ML-r2SCAN+rVV10 predicts that the (110) surface of ZnCd2SeS2 (space group Cmc21) has an ionisation energy of 6.28 eV.

ML-r2SCAN+rVV10 predicts that the (112) surface of K2Pb2US6 (space group C2/m) has an ionisation energy of 5.00 eV.

ML-r2SCAN+rVV10 predicts that the (001) surface of Na4LiTa2F16 (space group P-1) has an ionisation energy of 9.03 eV.

ML-r2SCAN+D4 gives the (132) surface of Ca3BaTa8F48 (space group P-1) an ionisation energy of 10.09 eV.

ML-r2SCAN gives the (100) surface of ordered BeAs0.5P0.5 (space group P212121) an ionisation energy of 5.10 eV.

ML-r2SCAN predicts that the (101) surface of RbCaAlWO6 (space group P1) has an ionisation energy of 5.14 eV.

ML-r2SCAN+rVV10 gives the (100) surface of Ba2Si2Te3Se3 (space group Pmmm) an ionisation energy of 5.04 eV.

ML-r2SCAN+rVV10 predicts that the (001) surface of HgZn2Se2I2 (space group P-4m2) has an ionisation energy of 6.06 eV.